These calculated values have been blurred a little, so none is exact

{"formula": "baddeleyite-type hafnium dioxide", "case": "Ti-vacancy pair (Ti_Hf–V_Hf)", "xc": "approximate hybrid DFT (HSE06)", "remark": "some electrons of Ti_Hf–v_Hf(-5) may be the host's own; Ti_Hf–v_Hf(-5) may not be converged; Ti_Hf–v_Hf can rearrange into a lower defect; v_Hf(-4) may not be converged", "binding energy E_b for Ti_Hf^{-} + V_Hf^{4-} ⇌ (Ti_Hf-V_Hf)^{5-} (isolated defects minus complex) [eV]": -0.53}